- strontium phosphide(010) [Pnma, No. 62], from the bulk band edges: ML-HSE06 hybrid DFT E$_{vac}$ − E$_{VBM}$ 3.6 eV
- KBa$_4$AuS$_4$ [I4/mmm, No. 139], $\mathrm{V_{S}}$ migration, ion charge: -2, path: the easiest: ML-HSE06 on a learned potential's paths diffusion energy barrier 1.5 eV
- YMgNiZn [F$\bar{4}$3m, No. 216]: ML-r2SCAN meta-GGA shear modulus μ 33 GPa
- Zr$_7$Ga$_8$N$_3$ [R3m, No. 160]: ML-r2SCAN meta-GGA B$_0$ 135 GPa
- SiRu2O6 [P-421m]: ML-r2SCAN meta-GGA B$_0$ 275 GPa
- amorphous SiO2/HfO2 with an oxide layer of 75% Ac and 25% Te: ML-r2SCAN meta-GGA (remark: a learned potential made the glass; this method failed a lab check; the HfO2 is largely crystalline) ΔV$_{th}$ -0.65 V
- Pca21 CoAsS(010) on Fm-3m NaH(100): ML-r2SCAN+rVV10 with HSE06 band edges VBM of CoAsS relative to NaH -0.3 eV
- amorphous germanium-silicon-tellurium (11 at.% Ge, 25 at.% Si and 64 at.% Te): ML-r2SCAN+D3 (remark: a learned potential made the glass) predicted gap without tail states 1.2 eV
- amorphous Ta79Hf16Mo5: ML-r2SCAN meta-GGA (remark: a learned potential made the glass; the modulus is about 15% above a fully relaxed glass's) tensile modulus 124 GPa
- Ti$_2$NiCu$_2$Ga$_4$(0001) [P$\bar{3}$m1, No. 164]: ML-r2SCAN meta-GGA E$_{surf}$ 1.3 J m-2
- InAs$_{1-x}$P$_x$ (x = 0.75)/Al$_{0.875}$Ga$_{0.125}$As$_{0.4375}$Sb$_{0.5625}$ heterojunction (substrate: GaSb(001)): ML-HSE06+SOC (remark: this method failed a lab check) CBM of Al$_{0.875}$Ga$_{0.125}$As$_{0.4375}$Sb$_{0.5625}$ relative to InAs$_{0.25}$P$_{0.75}$ 0.8 eV
- Hf [P63/mmc], dilute Rh solute: ML-r2SCAN meta-GGA E$_{sol}$ relative to the pure solute element -0.2 eV
- PtSn$_4$/ZnO (000$\bar{1}$) interface: ML-r2SCAN meta-GGA specific interface energy γ$_i$ 0.9 J m-2
- Cr$_3$Si/3C-SiC (001) interface: ML-r2SCAN meta-GGA specific interface energy γ$_i$ 2.8 J m-2
- Mg$_3$GeO$_4$ [I4/mmm, No. 139], Pt-on-Mg substitution ($\mathrm{Pt_{Mg}}$): an ML model of the study of a defect (r2SCAN, against HSE06's band edges) (remark: further charges may be stable) mid-gap defect formation energy in the most favourable chemical-potential limit 2.3 eV
- a-Nb$_{21.1}$B$_{10.4}$O$_{68.5}$: ML-r2SCAN meta-GGA (remark: a learned potential made the glass) static dielectric constant 16